- Ga4SnO7 (Pmn21), Cl on O's site, in the growth that favours it most: ML-r2SCAN with HSE06 band edges (remark: further charges may be stable) defect formation energy E^f for a mid-gap Fermi level 0.50 eV
- AgLa$_{4}$Na$_{3}$S$_{2}$Se$_{6}$ (R-3m), selenium vacancy defect: an ML model of the study of a defect (r2SCAN, against HSE06's band edges) (remark: further charges may be stable) mid-gap defect formation energy in the most favourable chemical-potential limit 2.95 eV